# Learned estimates of DFT results (not calculations)

ordered TlI0.25Cl0.75 (Pmmm) was studied in ML-r2SCAN+rVV10 shifted to the HSE06 gap, where its long-wavelength limit of the optical refractive index n∞ equals 2.24. Within ML-r2SCAN+rVV10 shifted to the HSE06 gap, SnNpHgCl6 (P312) is found to have a long-wavelength limit of the optical refractive index n∞ of 2.06. SrBa2Sb2 (Cmce) was studied in ML-r2SCAN+rVV10 shifted to the HSE06 gap, where its long-wavelength limit of the optical refractive index n∞ equals 2.88. Rb2IrH7 (C2/c) was studied in ML-r2SCAN shifted to the HSE06 gap, where its long-wavelength limit of the optical refractive index n∞ equals 1.73. Within ML-r2SCAN+U shifted to the HSE06 gap, CuMn(CO3)2 (P-1) is found to have a long-wavelength limit of the optical refractive index n∞ of 1.91. Within ML-r2SCAN shifted to the HSE06 gap, ZrMnBa2S6 (P2_1/c) is found to have a long-wavelength limit of the optical refractive index n∞ of 3.26. C15H19CoO (P-1) was studied in ML-r2SCAN+rVV10 shifted to the HSE06 gap, where its long-wavelength limit of the optical refractive index n∞ equals 1.78. Within ML-r2SCAN+rVV10 shifted to the HSE06 gap, Cu6Zn4Tl3PaCs2Br11 (Pmm2) is found to have a long-wavelength limit of the optical refractive index n∞ of 2.24. Within ML-r2SCAN shifted to the HSE06 gap, In2ZnS4 (Pnma) is found to have a long-wavelength limit of the optical refractive index n∞ of 2.52. ZnYLi4P3 (R3m) was studied in ML-r2SCAN+rVV10 shifted to the HSE06 gap, where its long-wavelength limit of the optical refractive index n∞ equals 2.98. Within ML-r2SCAN+rVV10 shifted to the HSE06 gap, C20H24N6NiO4 (P-1) is found to have a long-wavelength limit of the optical refractive index n∞ of 1.74. CaRe8H4O15 (P21) was studied in ML-r2SCAN shifted to the HSE06 gap, where its long-wavelength limit of the optical refractive index n∞ equals 2.67. C16H14Cl2Mo2N6O5 (P-1) was studied in ML-r2SCAN+rVV10 shifted to the HSE06 gap, where its long-wavelength limit of the optical refractive index n∞ equals 1.94. Within ML-r2SCAN+U shifted to the HSE06 gap, Ni4V2O9 (P-421m) is found to have a long-wavelength limit of the optical refractive index n∞ of 2.39. Within ML-r2SCAN+rVV10 shifted to the HSE06 gap, NaRbVS3 (C2/m) is found to have a long-wavelength limit of the optical refractive index n∞ of 2.16. ThNAt (P4/nmm) was studied in ML-r2SCAN+rVV10 shifted to the HSE06 gap, where its long-wavelength limit of the optical refractive index n∞ equals 2.49.